Surrogate-model predictions for materials that may not exist.

ML-r2SCAN gives Y2GeMoO8 (R-3m) an electron polaron mass of 7.4 m0.
ML-r2SCAN gives BaCaGe4 (Immm) an optical reflectivity R at 550 nm of 37.3 %.
ML-r2SCAN predicts that CaZrTeO6 (P-31c) has a highest LO frequency of the IR-active modes of 725 1/cm.
ML-r²SCAN+U gives NaMnFeO4 (P-1) a speed of sound (longitudinal) of 6.31 km/s.